Surrogate-model predictions for materials that may not exist (not simulated directly).

With ML-DFT-r2SCAN, we obtain for EuCo<sub>2</sub>As<sub>2</sub> in I4/mmm an elastic constant C<sub>13</sub> of 61 GPa.

Calculations on Ni<sub>2</sub>Cu<sub>2</sub>Zn<sub>3</sub> in P-3m1 with ML-DFT-r2SCAN yield a product of bulk resistivity and mean free path (ρ<sub>0λ</sub>) along the optimal axis of 7.6 ×10⁻¹⁶ Ω m².